A fitted model's guesses (not simulated directly):

| Formula | Symmetry | Functional | Result |
|---|---|---|---|
| Mg4Au3Ge | Immm | ML-r²SCAN | reflectance at a wavelength of 550 nm 83 % |
| O1 Os2 Ti4 | Fd-3m, #227 | ML-r²SCAN | ρ_0λ product 29 ×10⁻¹⁶ Ω m² |